Estimates for ideal, clean interfaces

Calculations on PtF₄ (100) deposited on SrMnO₃ (111) with estimated r²SCAN+rVV10 yield a work of separation of 2.36 J/m².

Calculations on ScAl₃ (100) deposited on NaBr (100) with estimated r²SCAN+rVV10 (remark: this method failed a lab check: work of separation) yield a work of separation of 0.72 J/m².

With estimated r²SCAN+rVV10, we obtain for ScGe (001) deposited on VTc (110) a work of separation of 3.39 J/m².

With estimated r²SCAN+rVV10, we obtain for Ta (110) deposited on Cr₂O₃ (0001) (remark: this method failed a lab check: work of separation) a work of separation of 2.82 J/m².

Calculations on BaF₂ (110) deposited on NaMgF₃ (001) with estimated r²SCAN+rVV10 yield a work of separation of 0.51 J/m².

With estimated r²SCAN+rVV10, we obtain for TaRu (110) deposited on ZnGeP₂ (101) (remark: this method failed a lab check: work of separation) a work of separation of 2.88 J/m².

Calculations on CuAlS₂ (110) deposited on MnTiO₃ (10-14) with estimated r²SCAN+rVV10 yield a work of separation of 1.23 J/m².

Calculations on rhombohedral MoS₂ (0001) deposited on Cu₂CdSnTe₄ (103) with estimated r²SCAN+rVV10 yield a work of separation of 0.19 J/m².